Estimates, from a fitted model

Nominal ML-estimated modulus of compression of CuTe2F10: 24.1 GPa

Nominal ML-estimated modulus of compression of Ge2Cr: 135 GPa

Nominal ML-estimated modulus of compression of Ga4SiC4: 142 GPa

Nominal ML-estimated modulus of compression of the silver potassium lanthanum selenide Ag0.581K0.249La1.72Se2: 62 GPa